Crystal & Symmetry & Method & Remark & Result \\
\hline
Cs$_{2}$KBi$_{2}$Br$_{9}$ & P$\bar{1}$, No. 2 & ML-r²SCAN+rVV10 & - & effective mass of holes in the c direction 1.42 mₑ \\
Y$_{2}$MnPt$_{3}$Ge$_{4}$ & P$\bar{4}$m2, No. 115 & ML-r²SCAN & - & resistivity–mean free path product along the best axis 16.9 ×10⁻¹⁶ Ω m² \\
Y$_{6}$Ru$_{5}$Sc & Immm, No. 71 & ML-r²SCAN & - & C$_{abs}$/V of a small sphere in water (700–1350 nm) 5.96 μm²/μm³ \\
SnGeSi$_{4}$ & Pbam, No. 55 & ML-r²SCAN & - & cell volume per atom 22.7 A^3/atom \\
SnNb$_{2}$ON$_{4}$ & Cmc2$_{1}$, No. 36 & ML-r²SCAN & - & cell volume per atom 12.5 A^3/atom \\
Dy$_{2}$PtSi$_{3}$ & Fmmm, No. 69 & ML-r²SCAN & - & elastic tensor component C$_{33}$ 248 GPa \\
non-crystalline sodium-antimony-selenium (24 at.% Na, 15 at.% Sb and 61 at.% Se) & - & ML-r²SCAN+rVV10 & a learned potential made the glass & average CN 3.3 \\
(C$_{6}$Li$_{10}$Se$_{2}$)I$_{2}$ & P$\bar{1}$, No. 2 & ML-r²SCAN+rVV10 & - & hole DOS effective mass 2.97 mₑ \\
RuSb$_{16}$Si$_{16}$Te$_{47}$ & P1, No. 1 & ML-r²SCAN+rVV10 & - & ρ$_{calc}$ 5.60 g/cm^3 \\
non-crystalline Al-Si-Ti-Zr-O (cation ratio Al:Si:Ti:Zr = 75:12:7:6) & - & ML-r²SCAN+rVV10 & a learned potential made the glass & average bond length 1.828 angstrom \\
Sr$_{3}$Ge$_{2}$O$_{7}$ & Ima2, No. 46 & ML-r²SCAN & - & maximum shear piezoelectric response d$_{shear}$ 7.0 pC/N \\
NiAl$_{3}$P$_{2}$Se$_{2}$ & P$\bar{4}$m2, No. 115 & ML-r²SCAN & - & polaron effective mass m$_{p}$* (holes) 1.47 mₑ \\